Calculated results with some random noise added

According to approximate HSE06, a complex of one Ga atom in place of a host Al atom and one Mg atom in place of a host Al atom at nearest-neighbour separation in theta-Al2O3 (space group C2/m) has a neutral complex dissociation energy of -0.22 eV. At the approximate HSE06 level, Ta on the Zr sublattice as a nearest neighbour of an extra O atom between lattice sites in monoclinic ZrO2 (space group P21/c) shows an energy gain upon Ta_Zr(+1) + O_i(+1) → Ta_Zr–O_i(+2) of -0.11 eV. At the approximate HSE06 level, Al on Si's site next to Zn on Si's site in diamond cubic Si (space group Fd-3m) shows a fixed-charge binding energy (q = 0) of 0.99 eV. According to approximate HSE06, a nearest-neighbor pair of P substituting for Si and a N_C substitution in 3C-SiC has a binding energy of the neutral pair of -0.71 eV.